Values estimated by a neural network for possibly hypothetical materials (not simulated directly)

ML-r2SCAN+rVV10 gives amorphous Y65Hf35 oxynitride with 6% N (remark: a learned potential made the glass) a formation energy E_f of -3.7 eV per atom.
ML-r2SCAN+rVV10 predicts that amorphous Sc81Al14B5 oxynitride with 65% N (remark: a learned potential made the glass) has a formation energy E_f of -2.3 eV per atom.
ML-r2SCAN+rVV10 gives amorphous Ti17Se39S44 (remark: a learned potential made the glass) a formation energy E_f of -0.5 eV per atom.
ML-r2SCAN+rVV10 gives a-Fe₅₇H₁₃Si₃₀ (ρ = 2.141 g/cm³) (remark: a learned potential made the glass) a formation energy E_f of 0.1 eV per atom.
ML-r2SCAN+rVV10 predicts that amorphous Ge22Te38S33Se7 (remark: a learned potential made the glass) has a formation energy E_f of -0.1 eV per atom.
ML-r2SCAN+rVV10 gives amorphous Si58Cd42 at 1.825 g/cm³ (remark: a learned potential made the glass) a formation energy E_f of 0.3 eV per atom.
ML-r2SCAN+rVV10 gives a-Si₀.₄₅C₀.₅₅ (ρ = 2.510 g/cm³) (remark: a learned potential made the glass) a formation energy E_f of 0.3 eV per atom.
ML-r2SCAN+rVV10 gives a-Ga₂O₃-CaO-SiO₂ (35.2 mol% CaO and 23.9 mol% SiO₂, balance Ga₂O₃) (remark: a learned potential made the glass) a formation energy E_f of -2.5 eV per atom.